{"compound": "melt-quenched amorphous Sb43Ge17As4Se36", "method": "ML-r2SCAN with HSE06's shift", "remark": "a learned potential made the glass; this method failed a lab check", "predicted Tauc bandgap Eg [eV]": 0.52}
{"compound": "Sr4Ca", "space_group": "C2/m", "system": "(20-1) surface", "method": "ML-r2SCAN meta-GGA", "vacuum work function [eV]": 2.71}